Rough figures, taken from calculations and perturbed at random.

Method: approximate r2SCAN; property: energy change on moving the impurity from bulk germanium to the interface; structure: carbon occupying Ge or Si lattice sites at the interface of germanium on (111)-oriented silicon (1.95×10¹⁴ per cm²); value: -0.2 eV.
The approximate r2SCAN data give the lowest energy found relative to the nearest-neighbour configuration for defects 3.88 Å apart in charge state -3 for the Al-C pair (Al_{Zr}–C_{O}) in monoclinic O2Zr (P21/c, #14) as about -0.20 eV.
Within the approximate HSE06 approximation, the (2+/+) thermodynamic transition level below the conduction band edge for the vacancy-H pair (V_{Zr}–H_{i}) in HfO4Zr (Pc, #7, an ordered alloy) (remark: the host may rearrange around v_Zr–H_i(+2); a lower state of v_Zr–H_i(+2) may be missing; the host may rearrange around v_Zr–H_i(+1)) takes the value 5.22 eV.
This section concerns Ti on Hf's site in HfO2 (Pca21), whose (+/0) thermodynamic transition level below the conduction band edge in approximate HSE06 is about 6.16 eV.
We report the approximate HSE06 (2+/0) thermodynamic transition level below the conduction band edge for the F-F pair (F_{O}–F_{O}) in alpha-quartz O2Si (P3221, #154) as 4.56 eV.
Method: approximate r2SCAN; property: lowest energy found relative to the nearest-neighbour configuration for defects 4.35 Å apart in charge state +4; structure: S on C's site next to S on C's site in 4H-SiC (P63mc) (remark: S_C–S_C(+4) may not be converged); value: about -0.63 eV.
For TaN(11-20) [P-6m2] deposited on Nb2O5(100) [C2/c] (remark: this method failed a lab check: a barrier's change between two metals on one substrate), approximate r²SCAN+rVV10 with HSE06 band edges gives the n-SBH as about 0.0 eV.
For the hydrogen interstitial at the interface between In0.5Ga0.5As and the InP(001) substrate (1.43×10¹⁴ per cm²), approximate r2SCAN gives the dopant energy at the interface relative to that in bulk In0.5Ga0.5As as about 0.04 eV.
We report the approximate HSE06 ΔE_m for 3D migration for Zr migration by the vacancy mechanism in Sc2O3 (Ia-3, bixbyite, on Sc's site, paired with a vacancy of Sc, charge -2) as about 3.12 eV.
We report the approximate PBE0 (2-/3-) thermodynamic transition level above the valence band edge for the P-vacancy pair (P_{Si}–V_{Si}) in beta-N4Si3 (remark: the host may rearrange around P_Si–v_Si(-2); P_Si–v_Si can rearrange into a lower defect) as about 2.79 eV.
If approximate r²SCAN+rVV10 with HSE06 band edges is used for the 2D heterostructure PtS2/InSe, the resulting CBM of PtS2 relative to InSe is about -0.20 eV.
In this work, the binding energy (neutral pair from neutral constituents, energy released on pairing) for the Hf-Zn pair (Hf_{Al}–Zn_{Al}) in w-AlN at the approximate HSE06 level is 4.5 eV.
Our approximate r2SCAN estimate of the free energy of grain boundary segregation for the Au host with Rh solute at T = 550 K is about 0.24 eV.
Applied to diffusion of the Ga_{Be}-V_{Be} complex in wurtzite BeO (q=-1), approximate HSE06 gives the migration energy for two-dimensional diffusion in the (0 0 1) plane as 1.8 eV.
Approximate HSE06 puts the CBM of Si0.75Ge0.25 relative to Si for the interface of Si0.75Ge0.25 on Si(110) (remark: the alloy is an ordered stand-in) at about -0.02 eV.
